Task: estimate the ML-r2SCAN+rVV10 result for Rb2BeSe2 (Ibam).
Answer: shear modulus 11.3 GPa

Task: estimate the ML-r2SCAN result for the IrSn2/ZnS(001) contact.
Answer: interfacial energy 1.08 J/m^2

Task: estimate the ML-r2SCAN result for Zn and W on each other's sites in Zn3WO6 (Pa-3) (charge: 0).
Answer: swap energy ΔE_swap for two nearby atoms 2.89 eV

Q: What does ML-r2SCAN give for Pr3DyO6 (R-3)?
A: The high-frequency dielectric constant is 3.90.